Within ML-HSE06 hybrid DFT, a substitutional Li impurity at the Cd site in cadmium tin phosphide (CdSnP$_2$) [I$\bar{4}$2d] (remark: further charges may be stable) is found to have a (0/−1) defect level above the top of the valence band of 0.01 eV.
Within ML-r²SCAN+rVV10 on a learned potential's paths, interstitial O (O$_{i}$) diffusion in Bi$_2$CdO$_2$F$_4$ [I4mm] (ion charge: 2, path: the easiest) is found to have a migration energy barrier of 0.65 eV.
CaMgPtGa$_2$ [Imm2] was studied in ML-r2SCAN meta-GGA, where its incompressibility equals 73 GPa.
crystalline HfTi on Al$_2$O$_3$ was studied in ML-r2SCAN meta-GGA (remark: a learned potential made the glass; this method failed a lab check), where its WF_eff equals 3.60 eV.
AgAuInSb [P3m1] was studied in ML-r2SCAN meta-GGA, where its shear modulus of elasticity equals 18.8 GPa.
RuC$_2$Se$_4$ [P1] was studied in ML-r2SCAN meta-GGA, where its electron effective mass equals 1.21 m_0.
Within ML-r2SCAN meta-GGA, crystalline Tc$_3$Sr on ZrO$_2$ (remark: a learned potential made the glass) is found to have an unrelaxed W$_{ad}$ of 3.35 J m⁻².
Pm-3m TiIr3(100) on P4/nmm AgLaOS(001) was studied in ML-r²SCAN+rVV10 (remark: this method failed a lab check), where its work of interfacial separation equals 2.45 J m⁻².
Within ML-r²SCAN+rVV10, bilayer InGeS (remark: this method failed a lab check) is found to have an interlayer separation energy of 0.258 J m⁻².
Sc$_2$Ni$_2$In [P4/mbm] was studied in ML-r2SCAN meta-GGA, where its incompressibility equals 107 GPa.
Within ML-r2SCAN meta-GGA, a (3 0 1)-oriented surface of Ba$_5$Si$_2$S$_3$ [C2/m] is found to have a vacuum work function of 2.00 eV.
ScN on Al$_2$O$_3$ was studied in ML-r2SCAN meta-GGA (remark: a learned potential made the glass), where its unrelaxed W$_{ad}$ equals 1.83 J m⁻².
Within ML-r2SCAN meta-GGA, Cd/InAlAs$_2$(110) is found to have a specific interfacial energy of 0.50 J m⁻².
Within ML-HSE06 hybrid DFT, a (0 3 1)-oriented surface of CuMnO$_3$ [Imm2] (from the bulk band edges) is found to have an ionization potential (IP) of 7.33 eV.
A (0 1 0)-oriented surface of Sc$_4$CPS$_2$ [P2/m] was studied in ML-r²SCAN+rVV10, where its γ$_{surf}$ equals 1.06 J m⁻².
Within ML-r²SCAN+rVV10, TiN(001) on a LiGaO$_2$(010) substrate (remark: this method failed a lab check) is found to have a work of separation (WoS) of 1.43 J m⁻².